| Compound | Functional | Remark | Mass per unit volume [g/cm³] |
|---|---|---|---|
| amorphous Ti87Pb13 oxide | ML-r²SCAN+rVV10 | a learned potential made the glass | 4.7 |
| amorphous Ti80Sb20 oxide | ML-r²SCAN+rVV10 | a learned potential made the glass | 4.4 |